Output of a DFT surrogate for known or invented materials:

formula; space group; system; theory; remark; result
C22H24CuN14O6; P-1, no. 2; interstitial aluminum; an ML model of the study of a defect (r2SCAN, against HSE06's band edges, with one trapped carrier's self-interaction removed); further charges may be stable; formation energy of the defect with the Fermi level at mid-gap, under growth conditions that favour it 4.9 eV
Mg2B24C; P-4n2, no. 118; silicon-on-carbon substitution, in the growth environment that most promotes this defect; ML-r2SCAN with HSE06 band edges; further charges may be stable; ΔHf (EF = E_VBM + Eg/2) 2.3 eV
YBiO3 (yttrium bismuth oxide); R3c, no. 161; interstitial magnesium; an ML model of the study of a defect (r2SCAN, against HSE06's band edges); further charges may be stable; formation energy of the defect with the Fermi level at mid-gap, under growth conditions that favour it 2.9 eV
MgZn3S4 (magnesium zinc sulfide); P-43m, no. 215; sodium-on-magnesium substitution, in the growth environment that most promotes this defect; ML-r2SCAN with HSE06 band edges; further charges may be stable; ΔHf (EF = E_VBM + Eg/2) 0.6 eV
Mg2TeS; P-4m2, no. 115; interstitial hydrogen, in the growth environment that most promotes this defect; ML-r2SCAN+rVV10 with HSE06 band edges; further charges may be stable; ΔHf (EF = E_VBM + Eg/2) 1.8 eV
Ga5As4P; R3m; P vacancy, in the growth that favours it most; ML-r2SCAN+rVV10 with HSE06 band edges; further charges may be stable; ΔHf (EF = E_VBM + Eg/2) 2.4 eV
GeSi; F-43m, no. 216; palladium-on-germanium substitution, in the growth environment that most promotes this defect; ML-r2SCAN with HSE06 band edges; further charges may be stable; ΔHf (EF = E_VBM + Eg/2) 2.4 eV
Tl2CdSnTe4; I-42m; F on Te's site, in the growth that favours it most; ML-r2SCAN+rVV10 with HSE06 band edges; further charges may be stable; ΔHf (EF = E_VBM + Eg/2) 1.1 eV
MgSc2InGa3S9; R3, no. 146; aluminum-on-scandium substitution, in the growth environment that most promotes this defect; ML-r2SCAN with HSE06 band edges; further charges may be stable; ΔHf (EF = E_VBM + Eg/2) 0.3 eV
Ga7BN8; Cm, no. 8; magnesium-on-gallium substitution; an ML model of the study of a defect (r2SCAN, against HSE06's band edges); further charges may be stable; formation energy of the defect with the Fermi level at mid-gap, under growth conditions that favour it 0.5 eV
Sc2Si2O7 (scandium disilicate); C2/m, no. 12; nickel-on-silicon substitution, in the growth environment that most promotes this defect; ML-r2SCAN with HSE06 band edges; further charges may be stable; ΔHf (EF = E_VBM + Eg/2) 2.0 eV
Sb8Se9S3; P-1, no. 2; nickel-on-antimony substitution; an ML model of the study of a defect (r2SCAN+rVV10, against HSE06's band edges); further charges may be stable; formation energy of the defect with the Fermi level at mid-gap, under growth conditions that favour it 0.9 eV
Dy(HCO2)3 (dysprosium formate); R3m, no. 160; antisite carbon on the dysprosium sublattice, in the growth environment that most promotes this defect; ML-r2SCAN with HSE06 band edges; further charges may be stable; ΔHf (EF = E_VBM + Eg/2) 4.3 eV
Al3RuO6 (aluminum ruthenium oxide); P2/c, no. 13; nitrogen-on-oxygen substitution, in the growth environment that most promotes this defect; ML-r2SCAN with HSE06 band edges; further charges may be stable; ΔHf (EF = E_VBM + Eg/2) 2.3 eV
TlBeF3 (thallium beryllium fluoride); P63/mmc, no. 194; thallium vacancy, in the growth environment that most promotes this defect; ML-r2SCAN with HSE06 band edges; further charges may be stable; ΔHf (EF = E_VBM + Eg/2) -0.4 eV
CoPSe; Pnma; Br on Se's site, in the growth that favours it most; ML-r2SCAN with HSE06 band edges; further charges may be stable; ΔHf (EF = E_VBM + Eg/2) 1.8 eV
1:2 ordered perovskite barium magnesium niobate; -; carbon-on-oxygen substitution, in the growth environment that most promotes this defect; ML-r2SCAN with HSE06 band edges; further charges may be stable; ΔHf (EF = E_VBM + Eg/2) 2.9 eV
Li8TaNb7O24 (lithium tantalum niobium oxide); R3, no. 146; vanadium-on-niobium substitution; an ML model of the study of a defect (r2SCAN, against HSE06's band edges, with one trapped carrier's self-interaction removed); further charges may be stable; formation energy of the defect with the Fermi level at mid-gap, under growth conditions that favour it 0.2 eV
CaMg2Sb2 (calcium magnesium antimonide); P-3m1, no. 164; magnesium vacancy, in the growth environment that most promotes this defect; ML-r2SCAN with HSE06 band edges; further charges may be stable; ΔHf (EF = E_VBM + Eg/2) 0.7 eV
Ca2SnO4 (calcium orthostannate); I4/mmm, no. 139; calcium vacancy, in the growth environment that most promotes this defect; ML-r2SCAN with HSE06 band edges; further charges may be stable; ΔHf (EF = E_VBM + Eg/2) 1.2 eV
Ag3InGa2Se6; I-4; V on Ag's site; an ML model of the study of a defect (r2SCAN+rVV10, against HSE06's band edges); further charges may be stable; formation energy of the defect with the Fermi level at mid-gap, under growth conditions that favour it 1.2 eV
GaAl2N3 (gallium aluminum nitride); Cc, no. 9; selenium-on-nitrogen substitution, in the growth environment that most promotes this defect; ML-r2SCAN with HSE06 band edges; further charges may be stable; ΔHf (EF = E_VBM + Eg/2) 2.5 eV
Be4Te3S; P-4m2, no. 115; bismuth-on-sulfur substitution; an ML model of the study of a defect (r2SCAN, against HSE06's band edges, with one trapped carrier's self-interaction removed); further charges may be stable; formation energy of the defect with the Fermi level at mid-gap, under growth conditions that favour it 1.4 eV
Nb2O5 (niobium pentoxide); C2/m, no. 12; oxygen vacancy; an ML model of the study of a defect (r2SCAN, against HSE06's band edges); further charges may be stable; formation energy of the defect with the Fermi level at mid-gap, under growth conditions that favour it -1.2 eV
Mg2PN3; Cmc21, no. 36; lithium-on-magnesium substitution, in the growth environment that most promotes this defect; ML-r2SCAN with HSE06 band edges; further charges may be stable; ΔHf (EF = E_VBM + Eg/2) -0.1 eV
Ga2GeO5; Cmcm; Ce on Ga's site, in the growth that favours it most; ML-r2SCAN with HSE06 band edges; further charges may be stable; ΔHf (EF = E_VBM + Eg/2) 1.4 eV
Cd4Te3Se; R3m, no. 160; hydrogen-on-tellurium substitution, in the growth environment that most promotes this defect; ML-r2SCAN+rVV10 with HSE06 band edges; further charges may be stable; ΔHf (EF = E_VBM + Eg/2) 1.7 eV
CsNa3LaSb3Te8; R-3m, no. 166; interstitial tellurium, in the growth environment that most promotes this defect; ML-r2SCAN+rVV10 with HSE06 band edges; further charges may be stable; ΔHf (EF = E_VBM + Eg/2) 1.5 eV
Tl2WO4 (thallium tungstate); P-1, no. 2; thallium vacancy, in the growth environment that most promotes this defect; ML-r2SCAN with HSE06 band edges; further charges may be stable; ΔHf (EF = E_VBM + Eg/2) 0.2 eV
Mg4Se3S; R3m, no. 160; fluorine-on-selenium substitution; an ML model of the study of a defect (r2SCAN+rVV10, against HSE06's band edges); further charges may be stable; formation energy of the defect with the Fermi level at mid-gap, under growth conditions that favour it 0.8 eV
SnO2 (tin dioxide); P42/nmc, no. 137; aluminum-on-tin substitution, in the growth environment that most promotes this defect; ML-r2SCAN with HSE06 band edges; further charges may be stable; ΔHf (EF = E_VBM + Eg/2) 1.7 eV
CdSiN2; Pna21; Al on Si's site; an ML model of the study of a defect (r2SCAN, against HSE06's band edges); further charges may be stable; formation energy of the defect with the Fermi level at mid-gap, under growth conditions that favour it 1.3 eV